Estimated by a model fitted to DFT

At the ML-r2SCAN meta-GGA level, P hopping between interstitial positions in ZnTe (3+ charge state) shows a migration barrier of 1.06 eV.